This document contains no calculations or measurements, only machine-learned estimates of what each named method would give. Some random noise has been added.

When Sn on the Ge sublattice at the interface of Ge(110) with an overlayer of VGe2 (remark: an idealized interface) is treated with estimated r2SCAN, the best-site segregation energy (interface minus semiconductor interior) is -0.65 eV.
For reference, the estimated r2SCAN interfacial segregation energy (energy at the preferred interface site, taking the semiconductor interior as zero) for the Na_i defect at the junction of Ta and SiGe(110) (remark: an idealized interface) is about -1.1 eV.
The entry for one Zn atom in place of a host Si atom in the interfacial region of LaSi2/SiGe(110) (remark: an idealized interface) records the estimated r2SCAN segregation energy as -1.2 eV.
Evaluating the segregation energy (dopant energy at the best interface site minus that inside the semiconductor) for one Pt atom in an interstitial position located at the Si(001)/NiSb boundary (remark: an idealized interface) with estimated r2SCAN gives -2.3 eV.
The estimated r2SCAN number for the dopant segregation energy of Sn occupying one Si site at the interface between Rh2Ge and SiGe(001) (remark: an idealized interface) is -0.18 eV.
For the segregation energy (minimum dopant energy over interface sites minus its energy within the semiconductor) of Au at an interstitial site at the La2Ni3/Si(110) interface (remark: an idealized interface), estimated r2SCAN yields -3.66 eV.
Going by estimated r2SCAN, the segregation energy (best interface site versus semiconductor bulk, negative values favour pile-up) for the B_i defect where PtSi (MnP type) meets Ge(111) (remark: an idealized interface) should be -2.6 eV.
Method: estimated r2SCAN; property: dopant segregation energy (positive if the dopant prefers the semiconductor interior to every interface site); structure: a single Ta interstitial at the Si(001) face beneath a layer of Ta (remark: an idealized interface); value: about -3.12 eV.
Method: estimated r2SCAN; property: segregation energy; structure: an extra Mo atom between lattice sites at the junction of amorphous B0.9Hf0.1O1.55 and Si(001) (remark: an idealized interface; a learned potential made the glass); value: 0.19 eV.
Estimated interface segregation energy (referenced to the dopant inside the semiconductor, negative if the best interface site attracts it) for the Zn_Si substitutional defect at the interface between amorphous Ti0.8B0.2O1.63N0.18 and SiGe(001) (remark: an idealized interface; a learned potential made the glass) (estimated r2SCAN): about -0.3 eV.
Note on a single Fe interstitial at an interface site in the BaSi6/Si(001) stack (remark: an idealized interface): solute segregation energy (energy with the dopant at its preferred interface site less that with it in the semiconductor) with estimated r2SCAN is about -0.2 eV.
